| crystal | theory | remark | n-type barrier height [eV] |
|---|---|---|---|
| MoSi2 (101) on SrMg2Bi2 (10-11) | ML-r²SCAN+rVV10 with HSE06 band edges | this method failed a lab check | 0.6 |
| Al (110) on Sr3SiO (100) | ML-r²SCAN+rVV10 with HSE06 band edges | this method failed a lab check | 0.6 |
| WC (10-10) on MgO2H2 (0001) | ML-r²SCAN+rVV10 with HSE06 band edges | this method failed a lab check | 5.4 |
| MoP (0001) on MgSiN2 (010) | ML-r²SCAN+rVV10 with HSE06 band edges | this method failed a lab check | 2.7 |
| HoHg (100) on Bi4Si3O12 (100) | ML-r²SCAN+rVV10 with HSE06 band edges | this method failed a lab check; 4f levels left out | 1.8 |
| P4/mmm MnGa(001) on Pmn21 Cu2ZnSiS4(110) | ML-r²SCAN+rVV10 with HSE06 band edges | this method failed a lab check | 1.4 |
| CoB (210) on Ca2Sn (100) | ML-r²SCAN+rVV10 with HSE06 band edges | this method failed a lab check | 0.3 |
| P63/mmc Be(0001) on P-3m1 SrZn2P2(0001) | ML-r²SCAN+rVV10 with HSE06 band edges | this method failed a lab check | 1.0 |
| ThSe (100) on LaN (100) | ML-r²SCAN+rVV10 with HSE06 band edges | this method failed a lab check | -0.7 |
| HfIr3 (100) on YSF (0001) | ML-r²SCAN+rVV10 with HSE06 band edges | this method failed a lab check | 1.1 |
| Hf3Te2 (001) on Si (100) | ML-r²SCAN+rVV10 with HSE06 band edges | this method failed a lab check | 0.5 |
| P-6m2 NbN(10-10) on I-4 ZnIn2Te4(100) | ML-r²SCAN+rVV10 with HSE06 band edges | this method failed a lab check | 0.8 |
| Fe (110) on Bi2O2Te (101) | ML-r²SCAN+rVV10 with HSE06 band edges | this method failed a lab check | -0.6 |
| Mo5Si3 (110) on hexagonal BN (0001), coincidence cell 2 | ML-r²SCAN+rVV10 with HSE06 band edges | this method failed a lab check | 2.6 |
| Bi4Se3 (0001) on In2O3 (100) | ML-r²SCAN+rVV10 with HSE06 band edges | this method failed a lab check | -0.1 |
| Ti2AlN (0001) on AgInTe2 (110) | ML-r²SCAN+rVV10 with HSE06 band edges | this method failed a lab check | -0.1 |
| Pd (100) on SrAs (10-10) | ML-r²SCAN+rVV10 with HSE06 band edges | this method failed a lab check | 0.1 |
| ScSi (010) on CdTe2 (100) (Pa-3) | ML-r²SCAN+rVV10 with HSE06 band edges | this method failed a lab check | 0.4 |
| P6/mmm CoSn(10-10) on Ia-3 AgSbF6(110) | ML-r²SCAN+rVV10 with HSE06 band edges | this method failed a lab check | 1.0 |
| I41md TaP(101) on F-43m BP(110) | ML-r²SCAN+rVV10 with HSE06 band edges | this method failed a lab check | 1.1 |
| Ag (111) on CaZrO3 (001) | ML-r²SCAN+rVV10 with HSE06 band edges | this method failed a lab check | 2.0 |
| HoTe (100) on Ba3P4 (100) | ML-r²SCAN+rVV10 with HSE06 band edges | this method failed a lab check; 4f levels left out | 0.1 |
| NiSi2 (111) on CaO (100) | ML-r²SCAN+rVV10 with HSE06 band edges | this method failed a lab check | 1.5 |
| WB2 (10-12) on Mg2GeO4 (110) | ML-r²SCAN+rVV10 with HSE06 band edges | this method failed a lab check | 1.5 |